Values estimated by a neural network for known or invented materials (not first-principles results).

ML-r2SCAN+rVV10 gives monoclinic C4H9Si5La2O15 in Cc a mh* of 15.5 m_e. ML-DD-RSH-CAM gives V_S in hexagonal MnS2 in P6_3/mmc (remark: further charges may be stable) a trap level Et − Ev (0/-1) of 0.73 eV. ML-r2SCAN meta-GGA gives trigonal RbY(SO3)2 in P3 an electronic dielectric constant of 2.69. ML-r2SCAN meta-GGA predicts that orthorhombic Li2PO2N in Cmc2_1 has a static dielectric constant of 6.29. ML-r2SCAN+rVV10 gives trigonal HgGaPaBr6 in P-31c an effective mass of electrons of 31 m_e. ML-r2SCAN meta-GGA predicts that rhenium in tungsten at 900 K has a GB segregation free energy of -0.53 eV. ML-r2SCAN+U gives trigonal FeAmSeO6 in P-31c an effective mass of electrons of 7.4 m_e. ML-r2SCAN meta-GGA predicts that monoclinic Hf2AgAs in P2_1/m has a compression modulus of 132 GPa. ML-r2SCAN+rVV10 predicts that Zr19.2La13.5Ti2.8O64.4 glass (remark: a learned potential made the glass) has an E of 109 GPa. ML-r2SCAN+rVV10 with HSE06 band edges predicts that a SrMg2Sb2 (0001)/LaCuOS (001) stack has a valence band offset ΔEv (positive if lower in LaCuOS) of 0.59 eV. ML-r2SCAN+rVV10 predicts that Al30.8Te7.7O61.5 glass (remark: a learned potential made the glass) has an E of 123 GPa. ML-r2SCAN meta-GGA gives the (021) surface of Pt8CuGa13Au2 in Cm an E_surf of 1.09 J m⁻². ML-r2SCAN meta-GGA gives cubic Sc3Te in Pm-3n a mean linear CTE at room temperature of 13.2 ×10⁻⁶ K⁻¹. ML-r2SCAN meta-GGA predicts that Sn17.4Zn8.7Sc9.1Ge2.6O62.3 glass (remark: a learned potential made the glass) has a static k value of 15.2. ML-r2SCAN meta-GGA gives the (100) surface of Mg3HgS4 in P-4m2 a VBM depth below vacuum of 6.40 eV. ML-r2SCAN with HSE06's shift predicts that Si20.3Mg10.7Ge5.9O63.1 glass (remark: a learned potential made the glass; this method failed a lab check) has an estimated Eg (Tauc) of 5.35 eV.